Neural-network predictions for known or invented materials

orthorhombic Ti₄Np₅Te₇ [Cmcm, No. 63] was studied in ML-r2SCAN, where its shear modulus G equals 33.8 GPa. Within ML-r2SCAN+rVV10, rhombohedral MgSrSeS [R3m, No. 160] is found to have a ΔH_f of -1.95 eV atom⁻¹. triclinic TiSc₇S₁₂O₄₈ [P1, No. 1] was studied in ML-r2SCAN, where its ΔH_f equals -2.22 eV atom⁻¹. Within ML-r2SCAN+rVV10, amorphous Ge31Sb28Te19S22 (remark: a learned potential made the glass) is found to have a modulus of elasticity in tension of 30.2 GPa.